Properties predicted by machine learning for materials that may not exist:

Q: What does ML-r2SCAN give for GaCuPd5CoS2 (I-4m2)?
A: The density of states at the Fermi level is 0.340 per eV per atom.